{"compound": "(101)-oriented monoclinic CdO6Sr2U surface", "space_group": "P21/c", "method": "ML-r²SCAN", "ionisation energy [eV]": 4.87}
{"compound": "(001)-oriented orthorhombic BaS3Te surface", "space_group": "Pnma", "system": "from the bulk band edges", "method": "ML-r2SCAN+rVV10", "ionisation energy [eV]": 4.95}
{"compound": "amorphous Al13Ge18S69", "method": "ML-r2SCAN+D3", "remark": "a learned potential made the glass", "predicted bandgap without tail states [eV]": 2.34}
{"compound": "(010)-oriented orthorhombic C2Zr3 surface", "space_group": "Fddd", "method": "ML-r²SCAN", "electron work function [eV]": 3.25}
{"compound": "Sc2Al5Ag4Te13", "space_group": "R-3", "method": "ML-r2SCANh", "predicted bandgap energy [eV]": 0.00}
{"compound": "monoclinic HoNiO6Te", "space_group": "C2", "method": "ML-r2SCAN+U and HSE06", "ε_∞": 4.40}
{"compound": "AgHfF5", "space_group": "Immm", "method": "ML-r²SCAN", "static k value": 7.6}
{"compound": "interface of AlSb0.625As0.375 with aluminum arsenide, pseudomorphic on AlAs0.375Sb0.625(001)", "method": "ML-HSE06 + SOC", "remark": "this method failed a lab check", "conduction band offset ΔE_c (positive if lower in AlAs0.375Sb0.625) [eV]": -0.38}